## K4ZrO4 (P-1)
ML-HSE results
estimated VBM–CBM gap: 4.42 eV

## Y5Sn5Te3Se (P6_3/mcm), Se vacancy migration, path: the easiest
ML-r2SCAN+rVV10 on a learned potential's paths results
migration energy: 2.57 eV

## cubic Ge (100)/orthorhombic Ag2SeO4 (011) heterojunction
ML-r2SCAN+rVV10 with HSE06 band edges results
hole barrier from the film into the substrate: 2.03 eV

## BaRaCa6O8 (C2/m), Cl_O defect, at the allowed chemical potentials that minimize its formation energy
ML-r2SCAN with HSE06 band edges results
remark: further charges may be stable
defect formation enthalpy with the Fermi energy at midgap: 0.64 eV